ML-r2SCAN with hybrid band edges gives the interface between a-Y0.8Hf0.2O1.6 and single-layer WS2 (remark: a learned potential made the glass; this method failed a lab check) a CBO (Y0.8Hf0.2O1.6 relative to WS2) of 3.05 eV.
ML-r2SCAN with hybrid band edges predicts that the interface between a-Ta0.8Y0.2O2.3 and InAs (remark: a learned potential made the glass; this method failed a lab check) has a CBO (Ta0.8Y0.2O2.3 relative to InAs) of 2.78 eV.